Values estimated by a neural network for real and hypothetical materials (not calculations)

Ga1 O4 Sb1 [No. 82]
functional: ML-r2SCAN
energy of formation: -1.56 eV/atom

PbF2 [Fm-3m]
functional: ML-r2SCAN+rVV10
energy of formation: -2.62 eV/atom